TaOF3 (tantalum oxytrifluoride) has a room-temperature ML-estimated static dielectric constant ε(0) of 25.3. KNd4AuO8 (potassium neodymium gold oxide) has a room-temperature ML-estimated static dielectric constant ε(0) of 16.5.